Estimates for ideal, clean interfaces

rhombohedral NaHoS<sub>2</sub>(0001) grown on tetragonal K<sub>2</sub>PdCl<sub>4</sub>(100) by ML-predicted r2SCAN+rVV10 => work of separation 0.73 J/m²
rhombohedral Ni<sub>3</sub>Se<sub>2</sub>(10-11) grown on cubic HfRu(100) by ML-predicted r2SCAN+rVV10 => work of separation 3.23 J/m²
cubic LaZn(111) grown on antifluorite Rh<sub>2</sub>P(111) by ML-predicted r2SCAN+rVV10 => work of separation 2.84 J/m²
I4/mcm W5Si3(100) on Fm-3m LaBi(100) by ML-predicted r2SCAN+rVV10 => work of separation 1.8 J/m²
Os(0001)/BaO(110) by ML-predicted r2SCAN+rVV10 (remark: this method failed a lab check: a work of adhesion's change between two substrates) => work of separation 1.22 J/m²
tetragonal Sr<sub>2</sub>Nb<sub>5</sub>O<sub>9</sub>(001) grown on cubic YSb(100) by ML-predicted r2SCAN+rVV10 => work of separation 0.88 J/m²
B1 ThSe(100) grown on tetragonal NbPd<sub>3</sub>(001) by ML-predicted r2SCAN+rVV10 => work of separation 2.39 J/m²
orthorhombic KCuO<sub>2</sub>(010) grown on rhombohedral Ge<sub>4</sub>As<sub>2</sub>Te<sub>7</sub>(0001) by ML-predicted r2SCAN+rVV10 => work of separation 0.2 J/m²
hexagonal TiSe(10-10) grown on TaN(10-11) (P-62m) by ML-predicted r2SCAN+rVV10 => work of separation 1.86 J/m²
Zn(0001)/baddeleyite-structured HfO<sub>2</sub>(111) by ML-predicted r2SCAN+rVV10 (remark: this method failed a lab check: a work of adhesion's change between two substrates) => work of separation 0.55 J/m²
α-Ga(001) grown on hexagonal NbN(10-11) by ML-predicted r2SCAN+rVV10 => work of separation 2.87 J/m²
P-421c Pd4Se(001) on Im-3m Nb(110) by ML-predicted r2SCAN+rVV10 => work of separation 4.5 J/m²
P63/mmc Hf(10-11) on Fm-3m RbF(100) by ML-predicted r2SCAN+rVV10 (remark: this method failed a lab check: work of separation) => work of separation 0.78 J/m²
P63/mmc SrAgP(10-10) on Pnma SnS(100) by ML-predicted r2SCAN+rVV10 => work of separation 0.61 J/m²
cubic TiRu(110) grown on cubic AcH<sub>2</sub>(110) by ML-predicted r2SCAN+rVV10 => work of separation 2.3 J/m²
AlB2-type ThNi<sub>2</sub>(10-11) grown on cubic ThO<sub>2</sub>(111) by ML-predicted r2SCAN+rVV10 (remark: this method failed a lab check: work of separation) => work of separation 1.31 J/m²